ML estimates for known or invented materials (not calculations).

With ML-HSE06, we obtain for LiLaSn [P6₃mc] an estimated bandgap energy of 0.00 eV. Calculations on V_O migration in Nb₇Pt₆PbO₁₈ [I4̄] (path: the easiest) with ML-r2SCAN on a learned potential's paths yield an E_mig of 1.32 eV. Calculations on K5Na2CuS4 [P1] with ML-r2SCAN+rVV10 (remark: without LO-TO splitting) yield a highest optical phonon frequency at Γ of 311 cm-1. With ML-r2SCAN, we obtain for HfW2 on Ge(001) a specific interfacial energy of 0.54 J m⁻².